ML-r2SCAN+rVV10 gives amorphous Nb0.48La0.37Ge0.15O2.055 (remark: a learned potential made the glass) an average cation coordination number of 6.16.
ML-r2SCAN+rVV10 gives amorphous Sn45Zn38Ti17 oxide (remark: a learned potential made the glass) an average cation coordination number of 5.28.
ML-r2SCAN+rVV10 predicts that amorphous GaOxNy (N/(N+O) = 0.64) (remark: a learned potential made the glass) has an average cation coordination number of 4.36.
ML-r2SCAN+rVV10 gives amorphous Te63Al37 oxide (remark: a learned potential made the glass) an average cation coordination number of 4.08.
ML-r2SCAN+rVV10 predicts that amorphous Ga30Zn28Si21In21 oxide (remark: a learned potential made the glass) has an average cation coordination number of 4.55.
ML-r2SCAN+rVV10 predicts that amorphous K0.75Y0.25O0.75 (remark: a learned potential made the glass) has an average cation coordination number of 5.33.
ML-r2SCAN+rVV10 predicts that amorphous Zr0.52La0.28Ti0.2O1.86 (remark: a learned potential made the glass) has an average cation coordination number of 6.51.
ML-r2SCAN+rVV10 gives amorphous Si0.85Ca0.15OxNy (N/(N+O) = 0.55) (remark: a learned potential made the glass) an average cation coordination number of 4.32.
ML-r2SCAN+rVV10 predicts that Zr0.59Te0.28Pb0.13Ox glass (remark: a learned potential made the glass) has an average cation coordination number of 5.57.
ML-r2SCAN+rVV10 predicts that amorphous In0.51Ga0.2Sr0.15Sn0.14O1.495 (remark: a learned potential made the glass) has an average cation coordination number of 5.52.
ML-r2SCAN+rVV10 predicts that amorphous Si38Al31Zr31 oxide (remark: a learned potential made the glass) has an average cation coordination number of 4.78.
ML-r2SCAN+rVV10 predicts that amorphous Ta80W20 oxide (remark: a learned potential made the glass) has an average cation coordination number of 5.51.
ML-r2SCAN+rVV10 predicts that amorphous Hf0.97Sr0.03O1.97 (remark: a learned potential made the glass) has an average cation coordination number of 6.47.
ML-r2SCAN+rVV10 gives amorphous Si52Al30Ca18 oxide (remark: a learned potential made the glass) an average cation coordination number of 4.46.
ML-r2SCAN+rVV10 gives amorphous SnOxNy (N/(N+O) = 0.5) (remark: a learned potential made the glass) an average cation coordination number of 5.22.
ML-r2SCAN+rVV10 gives amorphous Zn0.52Si0.2W0.19Ge0.09O1.67 (remark: a learned potential made the glass) an average cation coordination number of 4.39.
ML-r2SCAN+rVV10 gives amorphous Ta0.83B0.17O2.33 (remark: a learned potential made the glass) an average cation coordination number of 5.24.
ML-r2SCAN+rVV10 predicts that amorphous Zn0.78W0.22O1.44 (remark: a learned potential made the glass) has an average cation coordination number of 4.48.
ML-r2SCAN+rVV10 gives amorphous B0.88Mg0.12OxNy (N/(N+O) = 0.55) (remark: a learned potential made the glass) an average cation coordination number of 3.41.
ML-r2SCAN+rVV10 predicts that amorphous Al61Mg39 oxide (remark: a learned potential made the glass) has an average cation coordination number of 4.54.
ML-r2SCAN+rVV10 predicts that amorphous Hf0.58Nb0.42OxNy (N/(N+O) = 0.63) (remark: a learned potential made the glass) has an average cation coordination number of 5.65.
ML-r2SCAN+rVV10 gives amorphous B0.54Si0.29Ca0.1Y0.07O1.595 (remark: a learned potential made the glass) an average cation coordination number of 3.93.
ML-r2SCAN+rVV10 gives Si0.41La0.42Al0.17Ox glass (remark: a learned potential made the glass) an average cation coordination number of 5.41.
ML-r2SCAN+rVV10 predicts that amorphous Si0.39Hf0.28B0.22Ba0.11O1.78 (remark: a learned potential made the glass) has an average cation coordination number of 4.77.
ML-r2SCAN+rVV10 predicts that amorphous In0.57Hf0.43O1.715 (remark: a learned potential made the glass) has an average cation coordination number of 5.92.
ML-r2SCAN+rVV10 predicts that amorphous Zr0.77Ta0.23O2.115 (remark: a learned potential made the glass) has an average cation coordination number of 6.44.
ML-r2SCAN+rVV10 predicts that amorphous Hf0.85Mg0.1Al0.05OxNy (N/(N+O) = 0.12) (remark: a learned potential made the glass) has an average cation coordination number of 6.05.
ML-r2SCAN+rVV10 gives amorphous Ga32In26Zn22Sn20 oxide (remark: a learned potential made the glass) an average cation coordination number of 5.07.
ML-r2SCAN+rVV10 gives amorphous La62Hf23Mg11B4 oxide (remark: a learned potential made the glass) an average cation coordination number of 6.24.
ML-r2SCAN+rVV10 gives amorphous Zn57Ti17Mg18Al8 oxide (remark: a learned potential made the glass) an average cation coordination number of 4.51.
ML-r2SCAN+rVV10 gives amorphous Hf0.81Si0.19OxNy (N/(N+O) = 0.4) (remark: a learned potential made the glass) an average cation coordination number of 5.64.
ML-r2SCAN+rVV10 gives amorphous Si0.51B0.38Lu0.11OxNy (N/(N+O) = 0.06) (remark: a learned potential made the glass) an average cation coordination number of 3.83.